Formula & Symmetry & Theory & Product of bulk resistivity and mean free path (ρ0λ) along the optimal axis [×10⁻¹⁶ Ω m²] \\
\hline
La₆IrZn₂ & P31m & ML-DFT (r2SCAN) & 26.1 \\
Pd₂Pt₄AgGe₃ & P4̄m2 & ML-DFT (r2SCAN) & 12.1 \\
Ag4Co2Au & R-3m & ML-DFT (r2SCAN) & 10.0 \\
CaSn₈ & R3̄m & ML-DFT (r2SCAN) & 29.3 \\